These calculated values have been blurred a little, so none is exact.

The approximate r2SCAN meta-GGA number for the E_f^vac of the Re–vacancy pair moving on the Cu sublattice in fcc Cu (Fm-3m, cubic) (remark: The lowest form has the vacancy as far from the guest as the definition allows, so they may repel, and be kept together only by the definition) is 1.37 eV.
As for the Nb–vacancy pair moving on the Ni sublattice in fcc Ni (Fm-3m, cubic), the E_f^vac with approximate r2SCAN meta-GGA comes out at about 1.5 eV.
The predicted E_f^vac for Ni migration by the vacancy mechanism in Ag (Fm-3m, fcc, on Ag's site, paired with a vacancy of Ag), using approximate r2SCAN meta-GGA, is 0.91 eV.
For the Cu–vacancy pair moving on the Ag sublattice in fcc Ag (Fm-3m, cubic), the approximate r2SCAN meta-GGA E_f^vac is 0.91 eV.
Turning to Ge migration by the vacancy mechanism in Rh (Fm-3m, fcc, on Rh's site, paired with a vacancy of Rh), the approximate r2SCAN meta-GGA E_f^vac amounts to about 1.98 eV.
Within the approximate r2SCAN meta-GGA approximation, the E_f^vac for the Ge–vacancy pair moving on the Nb sublattice in bcc Nb (Im-3m, cubic) takes the value 2.65 eV.
The predicted E_f^vac for Ta migration by the vacancy mechanism in W (Im-3m, bcc, on W's site, paired with a vacancy of W), using approximate r2SCAN meta-GGA, is 3.7 eV.
Approximate r2SCAN meta-GGA puts the E_f^vac for the W–vacancy pair moving on the Nb sublattice in bcc Nb (Im-3m, cubic) at about 2.79 eV.
For the Pt–vacancy pair moving on the Ir sublattice in fcc Ir (Fm-3m, cubic), the E_f^vac at the approximate r2SCAN meta-GGA level of theory is about 2.1 eV.
Based on approximate r2SCAN meta-GGA, the E_f^vac for W migration by the vacancy mechanism in Rh (Fm-3m, fcc, on Rh's site, paired with a vacancy of Rh) is estimated at about 1.30 eV.
